Please note that all values here are machine-learned estimates of the indicated method's results, not actual calculations or measurements. Some random noise has been added.

Density functional theory with ML-HSE06 puts the neutral-pair binding energy for a single Li interstitial immediately neighbouring Sr at a site normally held by Si in silicon at 2.2 eV.
If ML-HSE06 is used for Hf at an interstitial site with a single Ag interstitial as its nearest neighbour in Ga2O3 (C2/m), the resulting defect-pair binding energy (all species neutral, positive for attraction) is -0.2 eV.
[ML-HSE06] The neutral binding energy (referenced to the two isolated neutral defects, positive if pairing is favoured) for the 1NN complex of Bi occupying one Sb site with one Zn atom in an interstitial position in zinc-blende GaSb is 0.88 eV.
Estimated binding energy of the added interstitial for interstitial Au attached to a monovacancy with four As substituted in its first shell in Ge (remark: all defects neutral) (ML-HSE06): about 3.22 eV.
At the ML-HSE06 level, the pair binding energy (energy of the isolated neutral defects minus that of the neutral pair) for the Cl_i defect with the Zn interstitial as its nearest neighbour in germanium is 1.02 eV.
